| crystal | space group | case | theory | remark | result |
|---|---|---|---|---|---|
| non-crystalline SiMgHfO$_{x}$ (Si:Mg:Hf = 41:35:24) | - | - | ML-r2SCAN+rVV10 | a learned potential made the glass | energy of formation from the elements -3.17 eV/atom |
| scandium tin telluride Sc$_{3}$SnTe$_{2}$ | C2/m | - | ML-r²SCAN | - | E$_{form}$ -1.14 eV/atom |
| PtTe/AlGaSb$_{2}$(110) interface | - | - | ML-r2SCAN with HSE06 band edges | this method failed a lab check | Schottky barrier height for electrons 0.60 eV |
| rubidium barium neptunium selenide Rb$_{3}$Ba$_{2}$NpSe$_{6}$ | C2/m | - | ML-r2SCAN+rVV10 | - | CBM effective mass 5.0 m0 |
| intermetallic LaAg$_{4}$ | I4/mmm | - | ML-r²SCAN | - | estimated VBM–CBM gap 0.00 eV |
| Te3Cd5O12 | R-3 | (0001) surface | ML-r²SCAN | - | surface energy 0.38 J m⁻² |
| non-crystalline TeH (atomic ratio Te:H = 60:40, mass density 1.836 g cm⁻³) | - | - | ML-r²SCAN | a learned potential made the glass | static k value 20.9 |
| ZnTiO$_{3}$(0001)/CdZnTe$_{2}$(100) [zincblende (110)] heterojunction, lattice match 2 | - | - | ML-r2SCAN+rVV10 with HSE06 band edges | - | VBO (ZnTiO$_{3}$ relative to CdZnTe$_{2}$) -2.13 eV |
| C$_{6}$H$_{6}$CdN$_{4}$O$_{4}$ | P$\bar{1}$ | - | ML-r2SCAN+rVV10 | - | CBM effective mass 8.6 m0 |
| amorphous In26Ge15Te59 | - | - | ML-r2SCAN+rVV10 | a learned potential made the glass | energy of formation from the elements -0.17 eV/atom |
| Na$_{4}$Mg(OCN)$_{6}$ | P$\bar{3}$1c | - | ML-r²SCAN | without LO-TO splitting | ω$_{max}$(Γ) 1808 cm⁻¹ |
| intermetallic HfTi$_{4}$Mn | C2/m | - | ML-r²SCAN | - | bulk modulus 121 GPa |
| non-crystalline Si–S (52 at.% Si and 48 at.% S) | - | - | ML-r²SCAN | a learned potential made the glass | static k value 7.01 |
| non-crystalline LaScWO$_{x}$ (La:Sc:W = 53:34:13) | - | - | ML-r2SCAN+rVV10 | a learned potential made the glass | energy of formation from the elements -3.55 eV/atom |
| single-layer ZrS$_{3}$/Cd(10$\bar{1}$0) | - | - | ML-r2SCAN+rVV10 | - | rigid work of separation 0.40 J m⁻² |
| lithium gadolinium tin nitride LiGdSn$_{2}$N$_{4}$ | Pca2$_{1}$ | (0 1 2) facet | ML-r²SCAN | - | surface energy 1.44 J m⁻² |
| sodium dysprosium sulfide NaDy$_{3}$S$_{4}$ | P2$_{1}$/c | neutral Na vacancy, Na-rich growth conditions | ML-r²SCAN | - | E$_{f}$ 1.08 eV |
| ordered Si$_{0.4}$Ge$_{0.6}$ | P$\bar{3}$1m | - | ML-r2SCAN+rVV10 | - | G 57 GPa |
| calcium lead bromide CaPbBr$_{4}$ | C2/m | - | ML-r2SCAN+rVV10 | - | CBM effective mass 0.60 m0 |
| Sr0.5Pb0.5ZrO3/SrSnO3 on SrTiO3(001) | - | - | an ML model of a dielectric-dependent hybrid with spin–orbit coupling | this method failed a lab check | VBO (Sr$_{0.5}$Pb$_{0.5}$ZrO$_{3}$ relative to SrSnO$_{3}$) 1.74 eV |
| copper nickel palladium oxide CuNiPdO$_{4}$ | Imma | - | ML-r2SCAN+U | without LO-TO splitting | ω$_{max}$(Γ) 610 cm⁻¹ |
| Mg$_{3}$P$_{2}$(110)/Li$_{2}$S(111) heterojunction | - | - | ML-r2SCAN+rVV10 with HSE06 band edges | - | VBO (Mg$_{3}$P$_{2}$ relative to Li$_{2}$S) 1.17 eV |
| A15 tungsten | - | dilute solid solution of scandium | ML-r²SCAN | - | solution enthalpy referenced to the pure solute element 0.52 eV |
| intermetallic La$_{3}$Au$_{3}$Bi$_{4}$ | I$\bar{4}$3d | substitutional Zr on the Bi site | ML-HSE | further charges may be stable | (+1/0) defect level above the top of the valence band 0.35 eV |
| cesium magnesium cadmium sulfide Cs$_{2}$Mg$_{2}$Cd$_{4}$S$_{7}$ | Fmmm | - | ML-r2SCAN+rVV10 | - | G 13.1 GPa |
| ThTe(111) on top of Cu$_{3}$Au(110) | - | - | ML-r2SCAN+rVV10 | this method failed a lab check | work of separation per unit area 2.85 J m⁻² |
| calcium tantalum niobium oxide CaTaNbO$_{6}$ | Pmc2$_{1}$ | (1 1 0) facet | ML-r2SCAN+rVV10 | - | ionization potential (IP) 6.96 eV |
| Ba4EuSnSe3Br5 | P4mm | - | ML-HSE | - | estimated VBM–CBM gap 1.50 eV |
| C$_{10}$H$_{8}$ClN$_{3}$O$_{4}$ | P2/m | - | ML-r2SCAN+rVV10 | - | CBM effective mass 6.3 m0 |
| CaHfSeO6 | P-31c | neutral O vacancy, O-rich | ML-r2SCAN+rVV10 | - | E$_{f}$ 2.42 eV |
| non-crystalline Bi–Se–S (34 at.% Bi, 38 at.% Se and 28 at.% S) | - | - | ML-r2SCAN+rVV10 | a learned potential made the glass | tensile modulus 22.2 GPa |
| Ag3AuSe2 | I4132 | F on Se's site, in the growth that favours it most | ML-r2SCAN with HSE06 band edges | further charges may be stable | defect formation energy with E$_{F}$ halfway between the VBM and CBM 1.06 eV |